Learned estimates of DFT results for real and hypothetical materials (not first-principles results):

Within ML-r2SCAN+rVV10, NaVO2(OH)2 (P21) is found to have an estimated E_g (direct) of 3.73 eV.
Hf₂Y₂Se₅S₂ (I4/mmm) was studied in ML-HSE06 hybrid DFT, where its estimated E_g (direct) equals 1.27 eV.
C₁₂H₁₂F₆O₄Si (P1̄) was studied in ML-HSE06 hybrid DFT, where its estimated E_g (direct) equals 4.53 eV.
Within ML-r2SCAN+rVV10, SrCa3SiTe2 (C2) is found to have an estimated E_g (direct) of 1.27 eV.
Within ML-HSE06 hybrid DFT, Sr₇Ge₂Se₃ (Pca2₁) is found to have an estimated E_g (direct) of 1.01 eV.
Within ML-HSE06 hybrid DFT, Tl3Sb9Se5S10 (Immm) is found to have an estimated E_g (direct) of 1.52 eV.
beryl (Be₃Al₂Si₆O₁₈) was studied in ML-r2SCAN meta-GGA, where its estimated E_g (direct) equals 6.00 eV.
Sn₃O₂F₂ (Cmc2₁) was studied in ML-r2SCAN meta-GGA, where its estimated E_g (direct) equals 2.51 eV.
InCs₃Se₃ (C2/m) was studied in ML-HSE06 hybrid DFT, where its estimated E_g (direct) equals 3.03 eV.
Within ML-HSE06 hybrid DFT, RbCdBr₃ (rubidium cadmium tribromide) (P2₁) is found to have an estimated E_g (direct) of 4.17 eV.
Within ML-HSE06 hybrid DFT, YI₃ (yttrium(III) iodide) (P6₃/mmc) is found to have an estimated E_g (direct) of 3.12 eV.
Mg₂BO₄H (Ama2) was studied in ML-r2SCAN+rVV10, where its estimated E_g (direct) equals 5.01 eV.
TiSeO₄ (Cmcm) was studied in ML-GW (G0W0@r2SCAN), where its estimated E_g (direct) equals 3.98 eV.
Within ML-r2SCAN+rVV10, VCs₃Se₄ (I4̄3m) is found to have an estimated E_g (direct) of 1.59 eV.
Cs2BrClF8 (Immm) was studied in ML-HSE06 hybrid DFT, where its estimated E_g (direct) equals 5.08 eV.
IrMnI₅ (P2₁) was studied in ML-HSE06 hybrid DFT, where its estimated E_g (direct) equals 2.19 eV.
YBiO₃ (Pnma) was studied in ML-HSE06 hybrid DFT, where its estimated E_g (direct) equals 4.23 eV.
Rb2SrTiO4 (P2/c) was studied in ML-r2SCAN+rVV10, where its estimated E_g (direct) equals 4.24 eV.
Within ML-r2SCAN meta-GGA, Cs2KRe2As3 (F-43m) is found to have an estimated E_g (direct) of 0.92 eV.
Within ML-HSE06 hybrid DFT, Ag₃HW₂O₈ (Cc) is found to have an estimated E_g (direct) of 3.67 eV.
Within ML-HSEsol, MgGaAlSnAs4 (I-4) is found to have an estimated E_g (direct) of 1.53 eV.
Within ML-HSE06 hybrid DFT, IrNaK₂H₆ (Pmmm) is found to have an estimated E_g (direct) of 4.36 eV.
Within ML-HSE06 hybrid DFT, Ba₈O₁₅ (C2/m) is found to have an estimated E_g (direct) of 3.92 eV.
Within ML-HSE06 hybrid DFT, ZnSeO3 (P21/c) is found to have an estimated E_g (direct) of 5.65 eV.